Surrogate-model predictions

{"compound": "o-hafnium oxide", "space_group": "Pca2₁", "system": "Nb–K complex (Nb_Hf–Kᵢ)", "method": "ML-estimated DFT-HSE06", "pairing energy (Nb_Hf³⁻ + Kᵢ⁻ ⇌ (Nb_Hf–Kᵢ)⁴⁻, energy released on pairing) [eV]": 1.18}
{"compound": "4H-silicon carbide", "system": "Mg–Ru complex (Mg_Si–Ru_C)", "method": "surrogate DFT-HSE06", "pairing energy (neutral defects, energy released on pairing) [eV]": 4.95}
{"compound": "θ-alumina", "space_group": "C2/m", "system": "Sc–H complex (Sc_Al–Hᵢ)", "method": "ML-DFT-HSE06", "remark": "shallow levels aren't counted", "(+/−) thermodynamic transition level above the valence band edge [eV]": 4.2}